Learned estimates of DFT results for materials that may not exist.

[an ML model of the study of adsorption in HSE06 (starting from r²SCAN's structures)] YRuB (101) (#62): hydrogen adsorption energy calculated with the HSE06 hybrid functional = -1.08 eV